Estimates, from a fitted model

For each compound: ML-estimated bandgap [eV]; ML-estimated formation enthalpy [eV/atom]; ML-estimated incompressibility [gigapascals]; ML-estimated heat conductivity [W/(m K)]; ML-estimated Young's modulus [GPa]
Sm₃Sn₄SeI₁₅ = 2.02 -1.00 19 0.39 23.0
Zr₀.₂₁As₀.₇₉S₃ = 2.16 -0.37 14 1.6 25.3
Cu1.56Ag0.44ZnSnS4 = 1.48 -0.57 67 2.0 72
Sr₂Al₂S₅ = 4.13 -1.90 49 1.3 64
K₆V₁.₁₅Nb₂.₈₅S₂₂ = 1.73 -0.95 19 1.1 26.4
Cu₂Ge₂BiS₇ = 1.40 -0.40 41 0.77 52
Y₂Ga₀.₂₈₀₅Al₀.₀₄₉₅AsS₅ = 2.05 -1.55 57 1.2 72
B₃NaP₂Se₁₀ = 2.52 -0.32 20 1.6 26.9
Sb₁₃S₁₇Br₃ [No. 173] = 1.66 -0.34 26 0.9 36.0
Sr₂CoK₂(SeO)₂ = 1.97 -1.93 42 1.4 57
Fe₂Se₃ = 0.76 -0.35 34 3.0 46.9
Ca₀.₂Ba₀.₈ZrF₆ = 8.49 -4.11 44 1.6 57
FeSbS₂O = 1.17 -0.73 39 2.2 54
Ga₁.₉₇Al₀.₀₃NiO₄ [No. 227] = 3.89 -2.03 210 5.7 205
Cs0.97K0.03I3 = 1.71 -0.92 5.8 0.35 9.7
Cs₄ZnGa₂Te₆ = 2.10 -0.94 16 0.58 21.7
Sb₂Se₁.₇S₁.₃ = 1.32 -0.27 29 1.0 36.8
Ga(ClO₃)₃ = 6.68 -0.38 22 2.2 34.5
RbGdBr3 = 1.63 -2.03 18 0.8 21.8
Zn₀.₇Mg₀.₃Ga₂O₄ = 4.63 -2.28 190 8 211
Ce2W5O13 = 1.06 -2.56 160 4.6 182
Mg0.05Sc0.95N = 1.32 -2.11 220 17 379
RbAlS₂ = 4.57 -1.57 25 1.7 28.0
Ca0.99Sr0.01O = 6.92 -3.30 110 19 189